# Machine-learning estimates for real and hypothetical materials (not calculations)

Task: estimate the ML-r2SCAN result for Mg2Pd5Si (Pbam).
Answer: bulk resistivity at room temperature 14 μΩ·cm

Q: What does ML-r2SCAN give for LaSi (Cmcm, #63)?
A: The bulk resistivity at room temperature is 51 μΩ·cm.

Task: estimate the ML-PBEsol + SOC result for BaNiSn3 (I4mm).
Answer: bulk resistivity at room temperature 21 μΩ·cm

Task: estimate the ML-PBEsol result for YScAg (I4mm, #107).
Answer: bulk resistivity at room temperature 45 μΩ·cm

Q: What does ML-r2SCAN give for Tm₂Ni₂In (Cmmm, #65)?
A: The bulk resistivity at room temperature is 17 μΩ·cm.

Q: What does ML-PBEsol give for Ti₃Nb₅Cr₄As₃C₆ (P6̄m2, #187)?
A: The bulk resistivity at room temperature is 80 μΩ·cm.

Task: estimate the ML-PBEsol + SOC result for YAu5 (F-43m).
Answer: bulk resistivity at room temperature 46 μΩ·cm

Q: What does ML-r2SCAN give for Ba6InGa6 (R3m)?
A: The bulk resistivity at room temperature is 151 μΩ·cm.

Task: estimate the ML-PBEsol result for EuIn3 (P63/mmc).
Answer: bulk resistivity at room temperature 32 μΩ·cm

Task: estimate the ML-r2SCAN result for NbNi (R3̄m, #166).
Answer: bulk resistivity at room temperature 96 μΩ·cm

Task: estimate the ML-r2SCAN result for SrPtBi (C2/m, #12).
Answer: bulk resistivity at room temperature 55 μΩ·cm

Task: estimate the ML-PBEsol result for TiMo₂C₃ (P6₃/mmc, #194).
Answer: bulk resistivity at room temperature 25 μΩ·cm

Q: What does ML-r2SCAN give for ScTaCo₆ (Fm3̄m, #225)?
A: The bulk resistivity at room temperature is 30 μΩ·cm.

Q: What does ML-r2SCAN give for Cu5Au4Al (P-6)?
A: The bulk resistivity at room temperature is 6 μΩ·cm.

Q: What does ML-r2SCAN give for Hf₂CuSi (P2₁/m, #11)?
A: The bulk resistivity at room temperature is 38 μΩ·cm.

Task: estimate the ML-PBEsol + SOC result for Zr₅ZnN₃ (P6₃/mcm, #193).
Answer: bulk resistivity at room temperature 71 μΩ·cm

Q: What does ML-r2SCAN give for ErNi₄As₂ (P4₂/mnm, #136)?
A: The bulk resistivity at room temperature is 38 μΩ·cm.

Q: What does ML-r2SCAN give for PbNbTe₆ (C2/m, #12)?
A: The bulk resistivity at room temperature is 159 μΩ·cm.

Q: What does ML-r2SCAN give for CaRh2AuB (Cmme)?
A: The bulk resistivity at room temperature is 19 μΩ·cm.

Q: What does ML-r2SCAN give for Pd₄AuSe₈ (F4̄3m, #216)?
A: The bulk resistivity at room temperature is 107 μΩ·cm.

Task: estimate the ML-r2SCAN result for Hf₃MoCu₂ (Cmmm, #65).
Answer: bulk resistivity at room temperature 47 μΩ·cm

Q: What does ML-PBEsol give for Sc4Ag5Au23 (Fmmm)?
A: The bulk resistivity at room temperature is 17 μΩ·cm.

Task: estimate the ML-r2SCAN result for Cr5B3 (I4/mcm).
Answer: bulk resistivity at room temperature 28 μΩ·cm

Task: estimate the ML-r2SCAN result for PtRhN (P6₃/mmc, #194).
Answer: bulk resistivity at room temperature 23 μΩ·cm